Ba2Ti2GeO8 [Cmm2] was studied in ML-r²SCAN, where its ε(0) equals 13.9. YSc2Cr3FeO14 [Pc, #7] was studied in ML-r²SCAN+U, with HSE06's ε∞, where its ε(0) equals 17.8. Within ML-r²SCAN and r²SCAN+rVV10, Ba2YPaO6 [Fm-3m] is found to have an ε(0) of 26.7. AgAlTeS [Cc, #9] was studied in ML-r²SCAN and r²SCAN+rVV10, where its ε(0) equals 8.9. BeSi2As2 [I-4m2, #119] was studied in ML-HSEsol, where its ε(0) equals 10.3. Sr2Sn7S16 [R-3, #148] was studied in ML-r²SCAN, where its ε(0) equals 16.1. Within ML-r²SCAN, AlMo4S8 [R3m, #160] is found to have an ε(0) of 11.8. Within ML-GGA-PBEsol, TiSn2O4 [P42/mbc] is found to have an ε(0) of 67. CuFeF5 [C2/c, #15] was studied in ML-r²SCAN+U, with HSE06's ε∞, where its ε(0) equals 7.4. ReBr3 [R-3m] was studied in ML-r²SCAN and r²SCAN+rVV10, where its ε(0) equals 5.70. SrLuYO4 [P-6, #174] was studied in ML-r²SCAN+U and HSE06, where its ε(0) equals 19.4. K4HCl2F [P2/m] was studied in ML-r²SCAN and r²SCAN+rVV10, where its ε(0) equals 5.42. BaGe3O4 [P-62c, #190] was studied in ML-r²SCAN, where its ε(0) equals 11.4. Within ML-r²SCANh, NaMnP [P3m1, #156] is found to have an ε(0) of 11.8. SrGeN2 [Pnnm, #58] was studied in ML-HSEsol, where its ε(0) equals 15.7. Within ML-r²SCAN+U and HSE06, CuSb3(PO4)6 [P1, #1] is found to have an ε(0) of 7.5.